Estimates, from a fitted model

Columns: ML-estimated fundamental band gap [eV]; ML-estimated room-temperature thermal conductivity [W m⁻¹ K⁻¹]; ML-estimated volume per atom V₀ [Å³]; ML-estimated shear modulus [GPa]; ML-estimated linear coefficient of thermal expansion [10⁻⁶ K⁻¹]
GaAs0.9Bi0.1 (F-43m) | 0.82 8.6 23 42.5 6.2
Cd0.92K4P2Zn0.08 | 1.46 1.43 36 8.2 29.4
Zn0.92Cd0.08O | 3.00 13.8 12.3 41.4 4.5
Cs2Hf2O7P4 | 2.71 1.98 18.9 29.5 14.5
BaEu2Ge2H2S8 | 2.49 1.17 23 18.8 13.8
Cu1.99Zn1.03Sn0.9702Ge0.0198Se4 | 1.02 3.55 23 25.3 9.3
Eu7As4Se13 | 1.43 0.99 28 19.0 15.0
K0.2Cs0.8H | 4.19 1.27 30 7.2 29.6